Estimates for ideal, clean interfaces

compound	method	remark	work per unit area to separate the interface into two free surfaces [J m-2]
Bi₂OS₂ (001) (P4/nmm) on top of zinc diarsenide (100) (P2₁/c)	ML-r²SCAN+rVV10	-	0.4
scandium antimonide (100) (Fm3̄m) on top of manganese telluride (0001) (P6₃/mmc)	ML-r²SCAN+rVV10	this method failed a lab check: work of separation	0.53
silver (100) (Fm3̄m) on top of nickel antimonide (101̄1) (P6₃/mmc)	ML-r²SCAN+rVV10	-	2.24
Nb₃Pt (110) (Pm3̄n) on top of alumina (011̄2) (R3̄c)	ML-r²SCAN+rVV10	this method failed a lab check: work of separation	2.05
diplatinum silicide (112) (I4/mmm) on top of boron arsenate (100) (I4̄)	ML-r²SCAN+rVV10	this method failed a lab check: work of separation	0.45
silicon nitride (101̄0) (P31c) on top of magnesium aluminate (110) (Fd3̄m)	ML-r²SCAN+rVV10	-	2.97
copper(I) iodide (111)B (F4̄3m) on top of aluminum antimonide (111)B (F4̄3m)	ML-r²SCAN+rVV10	-	0.51
bismuth (0001) (R3̄m) on top of yttrium niobate (010) (C2/c)	ML-r²SCAN+rVV10	this method failed a lab check: work of separation	0.33
indium (101) (I4/mmm) on top of germanium telluride (110) (Fm3̄m)	ML-r²SCAN+rVV10	this method failed a lab check: work of separation	0.67
titanium diboride (0001) (P6/mmm) on top of calcium titanate (100) (Pnma)	ML-r²SCAN+rVV10	this method failed a lab check: work of separation	3.17
Ta₂Te₃ (201̄) (C2/m) on top of ErMg (111) (Pm3̄m)	ML-r²SCAN+rVV10	-	1.73
YbPd (111) (Pm3̄m) on top of tin dioxide (101) (P4₂/mnm)	ML-r²SCAN+rVV10	this method failed a lab check: work of separation	2.26
neodymium monoselenide (100) (Fm3̄m) on top of zirconium monosilicide (010) (Cmcm)	ML-r²SCAN+rVV10	-	1.43
P63/mmc Ti(0001) on R-3m RbHoSe2(10-14)	ML-r²SCAN+rVV10	this method failed a lab check: work of separation	1.41
ThNi₂ (101̄1) (P6/mmm) on top of bismuth vanadate (010) (Pbcn)	ML-r²SCAN+rVV10	this method failed a lab check: work of separation	2.08
Pnma NiSi(111) on Fm-3m LaP(100)	ML-r²SCAN+rVV10	this method failed a lab check: work of separation	2.05